Q: What does ML-r²SCAN+rVV10 give for Rb2CoS2 in Ibam?
A: The spacing between the uppermost valence band and the next one of like spin is 0.005 eV.

Q: What does ML-r²SCAN+U give for Ag2 Cl4 Cr1 in C2/m?
A: The spacing between the uppermost valence band and the next one of like spin is 0.446 eV.

Q: What does ML-r²SCAN+rVV10 give for Al2 Eu1 Hg1 S7 Sc1 in P-1?
A: The spacing between the uppermost valence band and the next one of like spin is 0.019 eV.

Q: What does ML-r²SCAN+U give for Ca1 Cr1 O4 Rb1 in P21/m?
A: The spacing between the uppermost valence band and the next one of like spin is 0.006 eV.

Task: estimate the ML-r²SCAN+U result for Co3 F4 O2 in P21/c.
Answer: spacing between the uppermost valence band and the next one of like spin 0.004 eV

Q: What does ML-r²SCAN+rVV10 give for Cl1 Cs2 I5 Re1 in Pc?
A: The spacing between the uppermost valence band and the next one of like spin is 0.010 eV.

Task: estimate the ML-r²SCAN+rVV10 result for Br4 Cs3 Np1 O2 in C2/c.
Answer: spacing between the uppermost valence band and the next one of like spin 0.026 eV

Q: What does ML-r²SCAN+rVV10 give for Br10 Na2 Sr2 U1 in P42/mnm?
A: The spacing between the uppermost valence band and the next one of like spin is 0.001 eV.